formula & space group & theory & isochoric specific heat capacity (298 K) [J/(g K)] \\
\hline
C$_2$Ba$_8$Br$_3$GdNO & P$\bar{1}$, triclinic & ML-r²SCAN+rVV10 & 0.243 \\